{"compound": "AgNbO3/PbHfO3 heterojunction, pseudomorphic on SrSnO3(001)", "method": "an ML model of a dielectric-dependent hybrid + spin-orbit coupling", "remark": "this method failed a lab check", "conduction band lineup (second layer measured from the first layer) [eV]": 1.20}
{"compound": "melt-quenched amorphous 62SnO2–21.1SiO2–8.8Ga2O3–8.2In2O3 (mol%)", "method": "ML-r2SCAN+rVV10", "remark": "a learned potential made the glass", "density [g/cm³]": 5.70}